Ni9Cu2Mg4Dy3Ge8 [Immm] by ML-r2SCAN meta-GGA => bulk modulus 122 GPa
Nb2Ta4Ra3O18 [P2_1/c] by ML-r2SCAN meta-GGA => hole mass 7.0 m_e
Na2Th8Mg3PC5N19 [P21] by ML-r2SCAN meta-GGA => bulk modulus 125 GPa
Hf2GeF6 [P4_2/mnm], temperature: 300 K by ML-r²SCAN+U => isotopically pure lattice thermal conductivity 2.75 W/(m K)